However they are worded, all statements below give machine-learned estimates of the named method's results, not calculations or measurements. Some random noise has been added.

The value we adopt for the ML-estimated HSE06 sequential binding energy (energy with which the preformed neutral cluster holds one further neutral interstitial) of an extra N atom between lattice sites bound to the vacancy-dopant cluster Zn4V in Si is 1.79 eV.
The ML-estimated HSE06 prediction for the binding energy (positive if they attract) (between neutral defects) of the Sn_Si-N_Si complex in diamond cubic Si (Fd-3m) is about 0.9 eV.
System: a substitutional Pt impurity at the Si site paired with interstitial O (Pt_{Si}–O_{i}) in zinc blende SiGe (F-43m, No. 216, modeled as an ordered alloy); functional: ML-estimated HSE06; complex binding energy (neutral defects, positive = bound): 0.17 eV.
The ML-estimated HSE06 value of the Eb (neutral defects, isolated defects minus complex) for a Mn_{i}-Ti_{i} pair in Si is 1.3 eV.
For the Na-vacancy pair (Na_Si–V_Ge) in zinc blende Si0.5Ge0.5 (an ordered alloy), the E_b for neutral defects (positive means attraction) at the ML-estimated HSE06 level of theory is 2.0 eV.
Using ML-estimated HSE06, we find that the interstitial detachment energy (cost of moving the added interstitial far from the cluster, all species neutral) for interstitial Ni trapped by a vacancy with three Zn on neighbouring lattice sites in elemental silicon-I is 1.5 eV.
What does ML-estimated HSE06 give for the neutral-interstitial binding energy of a vacancy whose nearest neighbours include one Sn in diamond-cubic Ge (Fd-3m) after capturing Na at an interstitial site? about 1.3 eV.
The table lists the ML-estimated HSE06 association energy for neutral defects (positive means attraction) for Nb on Ge's site next to interstitial W in zinc-blende SiGe (F-43m, an ordered alloy) as 1.6 eV.
Going by ML-estimated HSE06, the pair binding energy (neutral pair from neutral constituents, > 0 is attractive) for Al on Ge's site next to interstitial H in zinc-blende SiGe (F-43m, an ordered alloy) should be 1.8 eV.
For an extra C atom between lattice sites held at the C4V complex in α-Ge, the ML-estimated HSE06 interstitial detachment energy (cost of moving the added interstitial far from the cluster, all species neutral) is 3.68 eV.
In this work, the binding energy E$_b$ (neutral pair from neutral constituents, energy cost of separating the pair) for Ga on Ge's site next to interstitial Nb in zinc-blende SiGe (F-43m, an ordered alloy) at the ML-estimated HSE06 level is about 1.4 eV.
For an Ag_i-Ni_Ge pair in α-Ge, the binding energy (positive if they attract) (between neutral defects) expected from ML-estimated HSE06 is about 1.2 eV.
We report the ML-estimated HSE06 binding energy (positive if they attract) (between neutral defects) for Pt on Ge's site next to Re on Ge's site in diamond-cubic Ge (Fd-3m) as 0.9 eV.
The E<sub>bind</sub> for neutral pair from neutral constituents (positive means attraction) obtained with ML-estimated HSE06 for cobalt substituting for germanium complexed with zirconium substituting for silicon (Co<sub>Ge</sub>–Zr<sub>Si</sub>) in zinc-blende SiGe (F-43m, ordered alloy structure) is 1.7 eV.
